However they are worded, all statements below give machine-learned estimates of the named method's results, not calculations or measurements. Some random noise has been added.

The surrogate HSE06 prediction for the neutral binding energy (referenced to the two isolated neutral defects, positive if pairing is favoured) of the nearest-neighbour configuration of an interstitial S atom and the Hf interstitial in WSe2 (P63/mmc) is 1.78 eV.
For a system consisting of one Ti atom in an interstitial position at the buried interface of NiP3-covered Si(110) (remark: an idealized interface), the surrogate r2SCAN energy of segregation (dopant at the optimal interface site minus dopant in the semiconductor) is -2.3 eV.
Q: What is the surrogate r2SCAN interfacial work of separation for Ag(111) in contact with Ti-ended Mn5Si3-type Ti5Si3(0001) across an interface containing 10.5 atoms of C per square nanometre (remark: not checked against measurements)? A: 1.1 J/m2.
Note that the surrogate r2SCAN dopant segregation energy (best interface site relative to the semiconductor interior, negative if the interface is preferred) for the CaGe/SiGe(001) interface with the Zr interstitial (remark: an idealized interface) is -0.87 eV.
The surrogate HSE06 value of the pair dissociation energy (energy needed to split the neutral pair into isolated neutral defects) for a defect pair in Si (Fd-3m) with Sc substituting for Si next to Ca occupying one Si site is 2.6 eV.
In this work, the interstitial trapping energy (energy before capture minus energy after, neutral charge states throughout) for a single AlV defect in silicon after capturing the Nb interstitial at the surrogate HSE06 level is 2.1 eV.
In the case of interstitial Co added to the vacancy-centred As4V cluster in Ge, the interstitial binding energy (relative to the existing neutral cluster and a distant neutral interstitial, positive if bound) from surrogate HSE06 is 2.6 eV.
If you need the neutral complex binding energy for one Pt atom in an interstitial position paired with a substitutional O atom at nearest-neighbour distance in germanium, surrogate HSE06 gives 1.6 eV.
Checked the surrogate HSE06 binding energy (energy released when two neutral defects form a neutral pair) for the first-neighbour pair formed by Fe on the B sublattice and an interstitial Au atom in zinc-blende BAs and got 3.16 eV.
Turning to Co(0001) in contact with LaScO3(100) (orthorhombic perovskite structure) across an interface containing an amount of S equivalent to 1/2 ML (remark: not checked against measurements), the surrogate r2SCAN relaxed interfacial work of separation amounts to about 0.18 J/m².
For a system consisting of a layer of Sb(0001) on a substrate of W2B(101) (CuAl2 structure) with a sheet density of 9.9e14 F atoms per cm² sandwiched between them (remark: this method has passed no lab check, and failed one on pairs that react), the surrogate r2SCAN+rVV10 work of separation is 0.3 J/m².
